Surrogate-model predictions

| Crystal | System | Method | Result |
|---|---|---|---|
| wurtzite AlN | C atom occupying a N site paired with Mn substituting for Al | ML-estimated HSE06 | neutral binding energy 1.32 eV |
| wurtzite GaN | complex of one N atom in an interstitial position and Cu at an interstitial site at nearest-neighbour separation | ML-predicted HSE06 | binding energy (positive if they attract) (Cu_i(+2) + N_i(+1) → Cu_i–N_i(+3)) -0.67 eV |